Surrogate-model predictions

## film of tungsten ditelluride (001) on magnesium oxide (100)
surrogate r2SCAN+rVV10 results
remark: this method failed a lab check: work of separation
W_sep: 0.4 J m-2